Throughout this document, values are a machine-learned model's estimates of what the named functional would produce, not calculations or measurements. Some random noise has been added.

Modelling the first-neighbour pair formed by Be on the Ga sublattice and interstitial Cl in GaSb (F-43m) with ML-predicted HSE06, one finds that the binding energy (separated minus paired, all defects neutral) is 0.8 eV.
The short answer is that the ML-predicted HSE06 neutral-pair binding energy for the 1NN complex of In occupying one Hf site with the Na_i defect in HfO2 (Pca21) is 5.52 eV.
Here the neutral-state binding energy for As occupying one C site as a nearest neighbour of an extra Cu atom between lattice sites in C is given by ML-predicted HSE06 as 0.72 eV.
With ML-predicted HSE06, the binding energy for the Ni interstitial immediately neighbouring one S atom in an interstitial position in rhombohedral LaAlO3 (remark: all defects neutral) is 2.82 eV.
For Fe on the Zn sublattice and H on the S sublattice on neighbouring sites in ZnS (F-43m) (remark: all defects neutral), the binding energy at the ML-predicted HSE06 level of theory is 2.5 eV.
ML-predicted HSE06 pair stabilization energy (energy saved by combining two neutral defects into a neutral complex) for the N monovacancy next to interstitial Ru in BN (P63/mmc): about 5.1 eV.
